Surrogate-model predictions (not simulated directly).

| compound | space group | theory | E$_{form}$ [eV per atom] |
|---|---|---|---|
| Co5ZrSi3 | P63/mcm | ML-r2SCAN meta-GGA | -0.45 |